Machine-learning estimates for known or invented materials (not simulated directly):

| compound | space group | method | birefringence Δn at 589 nm |
|---|---|---|---|
| Na2SnGe2O6(OFr)2 | P-1 | ML-r2SCAN shifted to the HSE06 gap | 0.029 |
| TlY2K3Sb2Te8 | Pm, #6 | ML-r2SCAN+rVV10 shifted to the HSE06 gap | 1.29 |
| Mg2AgWO6 (magnesium silver tungsten oxide) | C2/m, #12 | ML-r2SCAN shifted to the HSE06 gap | 1.40 |
| Hg2TeI3 | P21/c, #14 | ML-r2SCAN+rVV10 shifted to the HSE06 gap | 0.35 |
| RaAgSF | P4/nmm | ML-r2SCAN shifted to the HSE06 gap | 0.086 |
| AgScV2Te4 (silver scandium vanadium telluride) | Pmna, #53 | ML-r2SCAN shifted to the HSE06 gap | 0.40 |
| Sc3AlBi2Se3O6 | P21212 | ML-r2SCAN shifted to the HSE06 gap | 0.228 |
| K4(H2P2O7)2·H2O | C2/c, #15 | ML-r2SCAN shifted to the HSE06 gap | 0.031 |